Estimates from a network trained on simulations for possibly hypothetical materials (not calculations):

crystal & theory & remark & static dielectric constant ε$_{0}$ \\
\hline
amorphous Si38H50N12 at 2.027 g/cm³ & ML-r²SCAN & a learned potential made the glass & 7.9 \\
a-HfBiSiSe (atomic ratio Hf:Bi:Si:Se = 28:20:7:45) & ML-r²SCAN & a learned potential made the glass & 21.1 \\
amorphous Sn37Ge30Ag17Ca16 oxide & ML-r²SCAN & a learned potential made the glass & 12.9 \\
amorphous Si58N30C12 at 2.666 g/cm³ & ML-r²SCAN & a learned potential made the glass & 12.9 \\
amorphous Zn50Ta34W16 oxide & ML-r²SCAN & a learned potential made the glass & 15.1 \\
a-Hf$_{15.9}$Si$_{10.2}$Sr$_{6}$Zr$_{3.2}$O$_{64.7}$ & ML-r²SCAN & a learned potential made the glass & 12.7 \\
amorphous Hf47Si36Nb17 oxide & ML-r²SCAN & a learned potential made the glass & 11.6 \\
amorphous Al63Fe32Ba5 oxide & ML-r²SCAN & a learned potential made the glass & 10.6 \\
a-SiN:H (56 at.% Si, 17 at.% N and 27 at.% H, mass density 2.321 g cm⁻³) & ML-r²SCAN & a learned potential made the glass & 11.9 \\
a-Ge$_{29.3}$Hf$_{4}$O$_{66.7}$ & ML-r²SCAN & a learned potential made the glass & 6.84 \\
amorphous La47Ti21Ge17Ta15 oxide & ML-r²SCAN & a learned potential made the glass & 20.4 \\
a-Te$_{21.3}$Ge$_{12}$O$_{66.7}$ & ML-r²SCAN & a learned potential made the glass & 15.2 \\
a-Nb$_{21.8}$Pb$_{8.7}$W$_{1.6}$O$_{67.9}$ & ML-r²SCAN & a learned potential made the glass & 23.0 \\
a-ZrTiSiH (atomic ratio Zr:Ti:Si:H = 35:27:6:32, mass density 1.649 g cm⁻³) & ML-r²SCAN & a learned potential made the glass & 15.5 \\
amorphous Ti84Si16 oxide & ML-r²SCAN & a learned potential made the glass & 22.6 \\
a-Al–Si–B–O–N (31.2 at.% Al, 7.6 at.% Si, 3.4 at.% B, 39.3 at.% O and 18.5 at.% N) & ML-r²SCAN & a learned potential made the glass & 8.3 \\
amorphous Zr58Si24Y18 oxide & ML-r²SCAN & a learned potential made the glass & 17.0 \\
amorphous Hf51Si28Fe13Ti8 oxynitride with 25% N & ML-r²SCAN & a learned potential made the glass & 16.0 \\
a-Nb$_{19.3}$Si$_{8.4}$Ti$_{2.4}$O$_{69.9}$ & ML-r²SCAN & a learned potential made the glass & 14.9 \\
a-Zn$_{28.6}$W$_{8.2}$Ga$_{4.1}$O$_{59.2}$ & ML-r²SCAN & a learned potential made the glass & 13.1 \\
a-Ba$_{27.7}$Hf$_{14.9}$O$_{57.4}$ & ML-r²SCAN & a learned potential made the glass & 15.8 \\
a-AsSe (atomic ratio As:Se = 52:48) & ML-r²SCAN & a learned potential made the glass & 11.7 \\
a-Sr$_{26.6}$Hf$_{15.6}$O$_{57.8}$ & ML-r²SCAN & a learned potential made the glass & 14.5 \\
a-Sn$_{18.8}$Mg$_{11.2}$Al$_{6.5}$Ga$_{1.9}$O$_{61.5}$ & ML-r²SCAN & a learned potential made the glass & 12.6 \\